Output of a DFT surrogate for materials that may not exist.

Calculations on CuMn2Te4 (Fd-3m) with ML-r2SCAN yield a R(633 nm) of 37.5 %.
Calculations on trigonal BBi2Ru3Sn2Y7 (P3m1, #156) with ML-r2SCAN yield a R(633 nm) of 45.6 %.
With ML-r2SCAN, we obtain for tetragonal Co2Pd (I4/mmm, #139) a R(633 nm) of 70.0 %.
Calculations on monoclinic In2Si (C2/m, #12) with ML-r2SCAN yield a R(633 nm) of 70.7 %.
With ML-r2SCAN, we obtain for Ba2Pd2Mg (I4/mmm) a R(633 nm) of 48.9 %.
Calculations on CaAg2In (Immm) with ML-r2SCAN yield a R(633 nm) of 73.1 %.
With ML-r2SCAN+rVV10, we obtain for rhombohedral AsCo7La33S19Se7 (R3m, #160) a R(633 nm) of 32.7 %.
With ML-r2SCAN, we obtain for tetragonal GaPdTa2 (P4/mmm, #123) a R(633 nm) of 57.9 %.
Calculations on trigonal CO2Sc3 (P-3m1, #164) with ML-r2SCAN yield a R(633 nm) of 17.8 %.
Calculations on triclinic C2O6RhYb (P-1, #2) with ML-r2SCAN yield a R(633 nm) of 13.8 %.
With ML-r2SCAN, we obtain for MgHfZrIn (P4/nmm) a R(633 nm) of 58.6 %.
Calculations on orthorhombic In5RuSi2 (Amm2, #38) with ML-r2SCAN yield a R(633 nm) of 60.1 %.
Calculations on orthorhombic MgPdSn4 (Cmcm, #63) with ML-r2SCAN yield a R(633 nm) of 73.3 %.
With ML-r2SCAN, we obtain for orthorhombic Au15Ga8P5Sn12 (Amm2, #38) a R(633 nm) of 66.1 %.
Calculations on tetragonal Cr4V5Zn (P4/mmm, #123) with ML-r2SCAN yield a R(633 nm) of 51.1 %.
With ML-r2SCAN, we obtain for rhombohedral Ca4PdRh (R-3, #148) a R(633 nm) of 56.9 %.